Machine-learning estimates, not calculations

estimated HSE06 predicts that a Fe_Si substitution paired with substitutional Mg on the Si sublattice in α-quartz SiO2 has a binding energy with the Fermi level at the valence band's top of 0.65 eV.

ML-estimated HSE06 predicts that the nearest-neighbour configuration of the F-on-O substitution and Ag occupying one Ge site in alpha-quartz GeO2 has a binding energy (positive if they attract) (Ag_Ge(-1) + F_O(+1) → Ag_Ge–F_O(0)) of 2.22 eV.

ML-estimated HSE06 gives substitutional Ge on the Si sublattice next to La in place of one C atom in 3C-SiC (remark: shallow levels aren't counted) a transition level above valence band (+2/+1) of 0.73 eV.

surrogate HSE06 gives Mg on the Zn sublattice immediately neighbouring one C atom in place of a host O atom in wurtzite ZnO (P63mc) a binding energy (attraction positive) for C_O(0) + Mg_Zn(0) → C_O–Mg_Zn(0) of -0.35 eV.